Surrogate-model predictions

Fm-3m Au (111) on a R-3 MgPSe<sub>3</sub> (0001) substrate / ML-estimated r²SCAN+rVV10 (remark: this method failed a lab check: work of separation) / work of separation 0.5 J/m²